Output of a DFT surrogate

ML-HSE06 gives Ga42Ge6Sb32Te20 glass (remark: a learned potential made the glass) a predicted gap without tail states of 1.46 eV. ML-r2SCANh predicts that SiIn7Ga24N32 [P-43m] has a formation energy of -0.48 eV/atom.